Surrogate-model predictions

| Formula | Method | Remark | Work of separation [J/m²] |
|---|---|---|---|
| tetragonal PbF₄(001)/orthorhombic FeAs₂(101) interface | ML-predicted r2SCAN+rVV10 | - | 2.83 |
| cubic ThTe(100)/rhombohedral Pd₂₀Te₇(011̄2) interface | ML-predicted r2SCAN+rVV10 | - | 4.17 |
| cubic Au(110)/cubic LiI(100) interface | ML-predicted r2SCAN+rVV10 | this method failed a lab check: work of separation | 0.61 |
| cubic Pd(110)/tetragonal ZnF₂(110) interface | ML-predicted r2SCAN+rVV10 | this method failed a lab check: work of separation | 0.8 |
| P63/mmc TiSe(10-10) on Fm-3m NbN(100) | ML-predicted r2SCAN+rVV10 | - | 0.97 |
| Pm-3m ThTe(110) on P42/n Zr3Ge(100) | ML-predicted r2SCAN+rVV10 | - | 2.37 |
| hexagonal Zr(101̄1)/orthorhombic BaZnOS(110) interface | ML-predicted r2SCAN+rVV10 | this method failed a lab check: work of separation | 3.04 |
| tetragonal Hf₃Te₂(001)/orthorhombic PdSi(011) interface | ML-predicted r2SCAN+rVV10 | - | 0.63 |
| P21/m ZrTe3(10-1) on P6/mmm YbSi2(10-11) | ML-predicted r2SCAN+rVV10 | - | 1.09 |
| tetragonal HfH₂(112)/cubic Ag₂O(100) interface | ML-predicted r2SCAN+rVV10 | this method failed a lab check: work of separation | 3.97 |
| P63/mmc NiSb(0001) on Fm-3m Pd(100) | ML-predicted r2SCAN+rVV10 | - | 3.68 |
| tetragonal CuAu(110)/tetragonal TiH₂(101) interface | ML-predicted r2SCAN+rVV10 | - | 2.15 |
| cubic LaPd₃(100)/cubic ScAl₃(110) interface | ML-predicted r2SCAN+rVV10 | - | 4.08 |
| Pbam Ru5Si3(110) on F-43m AgI(110) | ML-predicted r2SCAN+rVV10 | this method failed a lab check: work of separation | 1.39 |
| cubic PrMg₂(100)/cubic MnO(100) interface | ML-predicted r2SCAN+rVV10 | this method failed a lab check: work of separation | 1.69 |
| cubic Fe₃Al(100)/tetragonal LuPO₄(110) interface | ML-predicted r2SCAN+rVV10 | this method failed a lab check: work of separation | 1.06 |
| orthorhombic ZrSi(001)/cubic SrHg(100) interface | ML-predicted r2SCAN+rVV10 | - | 1.63 |
| cubic Pt(111)/cubic K(111) interface | ML-predicted r2SCAN+rVV10 | - | 1.82 |
| hexagonal ZrTe(101̄1)/monoclinic MgWO₄(110) interface | ML-predicted r2SCAN+rVV10 | this method failed a lab check: work of separation | 1.59 |
| orthorhombic CaZrO₃(001)/tetragonal CdSnP₂(110) interface | ML-predicted r2SCAN+rVV10 | - | 1.26 |
| tetragonal TiAl₃(001)/cubic ZnGa₂O₄(100) interface | ML-predicted r2SCAN+rVV10 | this method failed a lab check: work of separation | 2.95 |
| Im-3m Mo(100) on Pnma HfSi(210) | ML-predicted r2SCAN+rVV10 | - | 3.91 |
| P63/mmc Cd(0001) on Pm-3m LaAlO3(110) | ML-predicted r2SCAN+rVV10 | this method failed a lab check: work of separation | 0.64 |
| cubic YZn(100)/cubic Mo₃Ge(110) interface | ML-predicted r2SCAN+rVV10 | - | 4.11 |
| Cmce Bi2TeO6(010) on Fd-3m C(110) | ML-predicted r2SCAN+rVV10 | - | 2.49 |
| tetragonal Ta₂Ni(101)/trigonal BaMg₂P₂(0001) interface | ML-predicted r2SCAN+rVV10 | this method failed a lab check: work of separation | 2.99 |
| orthorhombic LaGaO₃(001)/cubic Cu₃VS₄(110) interface | ML-predicted r2SCAN+rVV10 | - | 0.97 |
| tetragonal Ti₃Ge(101)/hexagonal K₃As(0001) interface | ML-predicted r2SCAN+rVV10 | this method failed a lab check: work of separation | 1.32 |
| rhombohedral LaAlO₃(101̄4)/cubic C(110) interface | ML-predicted r2SCAN+rVV10 | - | 1.22 |
| tetragonal TiAl₃(112)/cubic AlP(110) interface | ML-predicted r2SCAN+rVV10 | this method failed a lab check: work of separation | 1.66 |
| tetragonal TiAl₃(001)/orthorhombic NdGaO₃(001) interface | ML-predicted r2SCAN+rVV10 | this method failed a lab check: work of separation | 2.22 |
| P-62m Pt2Ge(10-11) on Im-3m V(100) | ML-predicted r2SCAN+rVV10 | - | 4.84 |